Machine-learning estimates, not calculations

{"compound": "hexagonal Mg (0001)/hexagonal Li3P (10-10) stack", "method": "ML-r²SCAN+rVV10", "remark": "this method failed a lab check: work of separation", "W_sep [J m⁻²]": 0.49}
{"compound": "cubic Ta (100)/cubic TbNiSb (110) stack", "method": "ML-r²SCAN+rVV10", "remark": "this method failed a lab check: work of separation", "W_sep [J m⁻²]": 3.09}
{"compound": "rhombohedral Ca2AsI (0001)/orthorhombic TlF (100) stack", "method": "ML-r²SCAN+rVV10", "W_sep [J m⁻²]": 0.17}
{"compound": "tetragonal TiAl (110)/monoclinic La2Si2O7 (001) stack", "method": "ML-r²SCAN+rVV10", "remark": "this method failed a lab check: work of separation", "W_sep [J m⁻²]": 1.32}
{"compound": "orthorhombic CoGe2 (201)/hexagonal MoS2 (0001) stack", "method": "ML-r²SCAN+rVV10", "remark": "this method failed a lab check: work of separation", "W_sep [J m⁻²]": 0.67}
{"compound": "hexagonal Hf5Si3 (10-11)/hexagonal La (0001) stack", "method": "ML-r²SCAN+rVV10", "W_sep [J m⁻²]": 2.61}
{"compound": "cubic LiBr (100)/orthorhombic Bi2S3 (100) stack", "method": "ML-r²SCAN+rVV10", "W_sep [J m⁻²]": 0.29}
{"compound": "P4/nmm HfSiS(001) on Pm-3m HfRu(100)", "method": "ML-r²SCAN+rVV10", "W_sep [J m⁻²]": 2.53}
{"compound": "rhombohedral AgScO2 (01-12)/tetragonal BaHI (001) stack", "method": "ML-r²SCAN+rVV10", "W_sep [J m⁻²]": 0.3}
{"compound": "cubic CsF (100)/orthorhombic Sr2Ta2O7 (010) stack", "method": "ML-r²SCAN+rVV10", "W_sep [J m⁻²]": 0.48}
{"compound": "rhombohedral Al2O3 (01-12)/cubic Na2Se (110) stack", "method": "ML-r²SCAN+rVV10", "W_sep [J m⁻²]": 0.93}
{"compound": "Pm-3m VIr3(110) on Pnma CaTiO3(001)", "method": "ML-r²SCAN+rVV10", "remark": "this method failed a lab check: work of separation", "W_sep [J m⁻²]": 2.55}
{"compound": "C2/m CoGe(110) on P6/mmm ThNi2(0001)", "method": "ML-r²SCAN+rVV10", "W_sep [J m⁻²]": 3.89}
{"compound": "I4/m Hf5Te4(110) on Pnnm RuSb2(010)", "method": "ML-r²SCAN+rVV10", "remark": "this method failed a lab check: work of separation", "W_sep [J m⁻²]": 0.93}
{"compound": "tetragonal Ta5Ge3 (110)/cubic ScPtSb (110) stack", "method": "ML-r²SCAN+rVV10", "remark": "this method failed a lab check: work of separation", "W_sep [J m⁻²]": 2.92}
{"compound": "hexagonal Ti2AlC (0001)/tetragonal NbP (101) stack", "method": "ML-r²SCAN+rVV10", "W_sep [J m⁻²]": 4.89}